Estimates for ideal, clean interfaces

Fm-3m TiC(100) on P63/mmc Li3As(0001) | ML-r²SCAN+rVV10 (remark: this method failed a lab check: work of separation) | work of separation W_sep 0.83 J/m^2
I4/mcm Ni2B(211) on Fm-3m TaN(100) | ML-r²SCAN+rVV10 | work of separation W_sep 3.49 J/m^2
film of cubic IrAs3(100) on cubic Si(100) | ML-r²SCAN+rVV10 | work of separation W_sep 2.01 J/m^2
film of cubic CuAu3(100) on tetragonal Ga2Te5(101) | ML-r²SCAN+rVV10 (remark: this method failed a lab check: work of separation) | work of separation W_sep 1.37 J/m^2
Si-terminated Mo5Si3(110) (W5Si3 type) covered by Ir(001) | ML-r²SCAN+rVV10 (remark: this method has passed no lab check, and failed one on pairs that react) | work of separation W_sep 4.83 J/m^2
V-terminated V3Si(001) (A15 type) covered by Cu(001) | ML-r²SCAN+rVV10 (remark: this method has passed no lab check, and failed one on pairs that react) | work of separation W_sep 3.73 J/m^2
film of tetragonal W5Si3(110) on orthorhombic Cu3Al(100) | ML-r²SCAN+rVV10 | work of separation W_sep 3.67 J/m^2
film of cubic LaCd(100) on cubic V3Sn(100) | ML-r²SCAN+rVV10 | work of separation W_sep 2.59 J/m^2
film of orthorhombic V2C(111) on orthorhombic Ca2SnO4(111) | ML-r²SCAN+rVV10 (remark: this method failed a lab check: work of separation) | work of separation W_sep 2.72 J/m^2
film of orthorhombic FeAl3Si2(100) on orthorhombic CsCuO(110) | ML-r²SCAN+rVV10 (remark: this method failed a lab check: work of separation) | work of separation W_sep 0.45 J/m^2
film of tetragonal La2BiO2(101) on trigonal Ag2F(01-11) | ML-r²SCAN+rVV10 | work of separation W_sep 1.96 J/m^2
film of rhombohedral KPrO2(0001) on orthorhombic Cu3AsS4(010) | ML-r²SCAN+rVV10 | work of separation W_sep 0.54 J/m^2
film of hexagonal NbAu2(11-20) on orthorhombic ScGe(111) | ML-r²SCAN+rVV10 | work of separation W_sep 2.81 J/m^2
film of cubic MgO(100) on cubic Ba2MgWO6(100) | ML-r²SCAN+rVV10 | work of separation W_sep 2.12 J/m^2
film of orthorhombic V3B4(001) on hexagonal V2AlC(0001) | ML-r²SCAN+rVV10 | work of separation W_sep 5.23 J/m^2
film of orthorhombic ScGe(001) on trigonal Nd2O3(0001) | ML-r²SCAN+rVV10 (remark: this method failed a lab check: work of separation) | work of separation W_sep 1.33 J/m^2
Pnma LaGaO3(100) on P-4m2 AlInP2(100) [zincblende (110)] | ML-r²SCAN+rVV10 | work of separation W_sep 2.04 J/m^2
VB(101) (CrB type) covered by Au(001) | ML-r²SCAN+rVV10 (remark: this method has passed no lab check, and failed one on pairs that react) | work of separation W_sep 2.9 J/m^2
Fm-3m Cu(110) on Pm-3m BaNbO3(110) | ML-r²SCAN+rVV10 | work of separation W_sep 1.26 J/m^2
film of tetragonal TaO2(110) on rhombohedral Sb2Te3(0001) | ML-r²SCAN+rVV10 (remark: this method failed a lab check: work of separation) | work of separation W_sep 0.6 J/m^2
I4/mmm VNi3(101) on C2/c MgGeO3(110) | ML-r²SCAN+rVV10 (remark: this method failed a lab check: work of separation) | work of separation W_sep 1.65 J/m^2
film of TaN(11-20) (P-62m) on tetragonal CuPN2(101) | ML-r²SCAN+rVV10 (remark: this method failed a lab check: work of separation) | work of separation W_sep 1.45 J/m^2
film of tetragonal CsN3(100) on orthorhombic AgCuS(001) | ML-r²SCAN+rVV10 | work of separation W_sep 0.44 J/m^2
P63/mmc Ti2AlC(0001) on Pm-3m TbZn(100) | ML-r²SCAN+rVV10 | work of separation W_sep 3.37 J/m^2